formula & symmetry & system & functional & remark & result \\
\hline
C11H14CuN4O7 & P-1 & (-114) surface, from the bulk band edges & ML-r2SCAN+rVV10 & - & ionization potential 5.6 eV \\
monoclinic IrSiS & #14 & vacancy on the Ir sublattice (VIr) & ML-r2SCAN with HSE06 band edges & further charges may be stable & transition level above valence band (0/-1) 1.1 eV \\
monoclinic Ag7SeS3 & #8 & - & ML-r2SCAN & without LO-TO splitting & top optical phonon 293 cm⁻¹ \\
amorphous W61Bi26Ti7Zn6 oxide & - & - & ML-r2SCAN with HSE06's shift & a learned potential made the glass; this method failed a lab check & estimated Tauc gap 3.9 eV \\
orthorhombic MnCoNi4 & #47 & - & ML-r2SCAN & - & energy of formation -0.1 eV per atom \\
CdBeS2 & Pna21 & Na on Be's site & an ML model of the study of a defect (r2SCAN+rVV10, against HSE06's band edges, with one trapped carrier's self-interaction removed) & further charges may be stable & defect's formation energy in mid-gap, under the growth that favours it 0.8 eV \\
P-6m2 WC(10-10) on top of I41/amd HfSiO4(110) & - & - & ML-r2SCAN+rVV10 with HSE06 band edges & this method failed a lab check & electron barrier 3.2 eV \\
orthorhombic CaYbZn2As2H2 & #31 & - & ML-r2SCAN+rVV10 & - & mean electron mass 0.5 electron masses \\